Approximate values: calculated results with some random noise added.

The Schottky barrier height for holes obtained with approximate r2SCAN+rVV10 with HSE06 band edges for Co(10-10)/1L-WSSe (S side down) (remark: this method failed a lab check: a barrier's change between two contacts, against spectra) is about 1.58 eV.
At the approximate HSE06 hybrid DFT level, the binding energy E_b for Si_Hf^+1 + N_i^+3 + h⁺ → (Si_Hf-N_i)^+5 (positive = bound) for a Si-for-Hf substitution adjacent to N in an interstitial position (Si_Hf–N_i) in baddeleyite-type HfO2 (remark: N_i can rearrange into a lower defect) is 2.80 eV.
If you need the binding energy E_b for V_Si^-3 + H_i^+1 → (V_Si-H_i)^-2 (positive = bound) for the Si vacancy adjacent to H in an interstitial position (V_Si–H_i) in sinoite (Si2N2O) (remark: v_Si(-3) may not be converged; v_Si can rearrange into a lower defect), approximate r2SCAN meta-GGA gives about 4.1 eV.
Approximate r2SCAN meta-GGA puts the vacancy formation energy E_f for diffusion of the Ru_Pt-V_Pt complex in Pt (Fm-3m, fcc) (remark: The final single points moved r2SCAN's barrier by -0.27 eV, so it depends on the k-points, or on which electronic state a run finds) at about 0.2 eV.
With the approximate r2SCAN (VASP, relaxed) functional, the impurity segregation energy from the bulk for Se_i in the a-Ti0.50(Si,Ge)0.50 layer of a contact to Si0.5Ge0.5 (site 3, coordination 3 Ti + 3 Ge + 2 Si, sample 5) works out to -3.0 eV.
The entry for diffusion of the Au_Ni-V_Ni complex in NiSi (Pnma, orthorhombic) records the approximate r2SCAN meta-GGA migration barrier height along [0 1 0] as about 2.61 eV.
Within approximate HSE06 hybrid DFT, the metastable (+2/+1) thermodynamic transition level above the valence band edge for a C-for-O substitution adjacent to a Sr-for-Hf substitution (CO–SrHf) in ordered Hf0.5Zr0.5O2 (Pc, chemically ordered alloy) (remark: the host may rearrange around C_O–Sr_Hf(+2)) comes to 2.73 eV.
Q: What is the approximate r2SCAN meta-GGA (0/−2) thermodynamic transition level above the valence band edge for B on Si's site next to O on N's site in Si2N2O (Cmc21)? A: 4.8 eV.
Within the approximate HSE06 hybrid DFT approximation, the binding energy E_b for Be_Ga^-1 + V_Ga^-3 → (Be_Ga-V_Ga)^-4 (positive = bound) for a Be-for-Ga substitution adjacent to the Ga vacancy (BeGa–VGa) in wurtzite GaN (remark: Be_Ga–v_Ga(-4) may not be converged; Be_Ga–v_Ga can rearrange into a lower defect) takes the value about -1.2 eV.
When Ni interstitial migration in HfO2 (Pca2_1, polar orthorhombic, neutral charge state) is treated with approximate r2SCAN meta-GGA, the migration barrier height along [0 0 1] is 0.98 eV.
Result for a ScSi contact to GaSb(110) (remark: this method failed a lab check: a barrier's change between two contacts on one III–V crystal; this method failed a lab check: a barrier's change between two nitrides or other such compounds on Si or Ge), approximate r2SCAN with HSE06 band edges level, Schottky barrier height for holes: about 0.2 eV.
With exchange and correlation described by approximate r2SCAN+rVV10 with HSE06 band edges, the Schottky barrier height for electrons for the Fm-3m PtIn2(110)/P4_2/nmc HfO2(100) interface (remark: this method failed a lab check: a barrier's change between two metals on one substrate) is 2.96 eV.
In approximate r2SCAN+rVV10, the ideal work of separation associated with P-31c Ti6O(0001) covered by Pm-3m PdCu3(111) is 4.80 J m⁻².
In approximate r2SCAN+rVV10 with HSE06 band edges, the valence band lineup (SiO2 measured from BaI2) associated with P3_221 SiO2(10-10) on Pnma BaI2(101) is -2.68 eV.
This section concerns an Al-for-Hf substitution adjacent to a Nb-for-Hf substitution (AlHf–NbHf) in monoclinic HfO2, whose binding energy E_b for Al_Hf^0 + Nb_Hf^+1 → (Al_Hf-Nb_Hf)^+1 (positive = bound) in approximate r2SCAN meta-GGA is -0.12 eV.
Note that the approximate r2SCAN+rVV10 with HSE06 band edges valence band lineup (BiI3 measured from GaS) for GaS/BiI3 bilayer (remark: this method failed a lab check: barrier for holes) is 0.11 eV.
[approximate HSE06 hybrid DFT] The migration barrier height along [0 0 1] for diffusion of the C_O-V_O complex in SiO2 (P3_221, α-quartz, 2- charge state) (remark: The r2SCAN search in the smaller supercell gave a path whose top lies 0.4 eV above this path's highest saddle in that same cell; In r2SCAN a form with the empty site further from the guest, or the host further rearranged, lies up to 0.8 eV below the lowest compact form; The r2SCAN search in 72 sites also met a path whose top is at only about 4.2 eV; The lowest form's or the saddle's largest moves, in the smaller cell and then in HSE06, add up to over 0.8 Å, so HSE06's value is less sure) is about 4.68 eV.
